Within ML-r2SCAN+rVV10, amorphous Ge23Sb16As61 (remark: a learned potential made the glass) is found to have a Young's modulus of 38 GPa.
non-crystalline Si25Te49S26 was studied in ML-r2SCAN+rVV10 (remark: a learned potential made the glass), where its Young's modulus equals 14 GPa.
Within ML-r2SCAN+rVV10, non-crystalline Si69C16N4H11 (at.%, density 2.425 g/cm³) (remark: a learned potential made the glass) is found to have a Young's modulus of 137 GPa.
amorphous Ta76Al15Nb9 oxide was studied in ML-r2SCAN+rVV10 (remark: a learned potential made the glass), where its Young's modulus equals 90 GPa.
Within ML-r2SCAN+rVV10, amorphous Zn52In34B14 oxide (remark: a learned potential made the glass) is found to have a Young's modulus of 93 GPa.
a-Co77Cr23 was studied in ML-DFT (r2SCAN) (remark: a learned potential made the glass; the modulus is about 15% above a fully relaxed glass's), where its Young's modulus equals 153 GPa.
Within ML-r2SCAN+rVV10, non-crystalline (Ta2O5)0.527(ZrO2)0.305(SiO2)0.168 (remark: a learned potential made the glass) is found to have a Young's modulus of 93 GPa.
non-crystalline (Ta2O5)0.493(TiO2)0.224(TeO2)0.164(SiO2)0.119 was studied in ML-r2SCAN+rVV10 (remark: a learned potential made the glass), where its Young's modulus equals 85 GPa.
non-crystalline (Ga2O3)0.923(HfO2)0.077 was studied in ML-r2SCAN+rVV10 (remark: a learned potential made the glass), where its Young's modulus equals 120 GPa.
non-crystalline In11Ge28S61 was studied in ML-r2SCAN+rVV10 (remark: a learned potential made the glass), where its Young's modulus equals 27 GPa.
Within ML-r2SCAN+rVV10, non-crystalline H75C25 (density 1.693 g/cm³) (remark: a learned potential made the glass) is found to have a Young's modulus of 63 GPa.
a-Cr36W28B36 was studied in ML-DFT (r2SCAN) (remark: a learned potential made the glass; the modulus is about 15% above a fully relaxed glass's), where its Young's modulus equals 264 GPa.
Within ML-r2SCAN+rVV10, non-crystalline Y0.54Hf0.46O1.413N0.211 (remark: a learned potential made the glass) is found to have a Young's modulus of 126 GPa.
Within ML-r2SCAN+rVV10, amorphous Sb20As30Se50 (remark: a learned potential made the glass) is found to have a Young's modulus of 18 GPa.
Within ML-r2SCAN+rVV10, non-crystalline Zr20Si9As39Te32 (remark: a learned potential made the glass) is found to have a Young's modulus of 33 GPa.
non-crystalline (SiO2)0.576(BaO)0.377(B2O3)0.047 was studied in ML-r2SCAN+rVV10 (remark: a learned potential made the glass), where its Young's modulus equals 50 GPa.
Within ML-r2SCAN+rVV10, amorphous Sr50Zn37N13 oxide (remark: a learned potential made the glass) is found to have a Young's modulus of 59 GPa.
Within ML-r2SCAN+rVV10, non-crystalline (Al2O3)0.414(Y2O3)0.387(SiO2)0.198 (remark: a learned potential made the glass) is found to have a Young's modulus of 116 GPa.
Within ML-r2SCAN+rVV10, non-crystalline Ga54Se46 (remark: a learned potential made the glass) is found to have a Young's modulus of 53 GPa.
non-crystalline Si49C37N14 (at.%, density 2.852 g/cm³) was studied in ML-r2SCAN+rVV10 (remark: a learned potential made the glass), where its Young's modulus equals 278 GPa.
non-crystalline (In2O3)0.52(SnO2)0.256(Ga2O3)0.08(ZnO)0.144 was studied in ML-r2SCAN+rVV10 (remark: a learned potential made the glass), where its Young's modulus equals 111 GPa.
Within ML-r2SCAN+rVV10, amorphous Ti65Hf30Pb5 oxide (remark: a learned potential made the glass) is found to have a Young's modulus of 123 GPa.
Within ML-r2SCAN+rVV10, non-crystalline Zn5Ge69Sb26 (remark: a learned potential made the glass) is found to have a Young's modulus of 60 GPa.
amorphous Ga53Sn47 oxide was studied in ML-r2SCAN+rVV10 (remark: a learned potential made the glass), where its Young's modulus equals 130 GPa.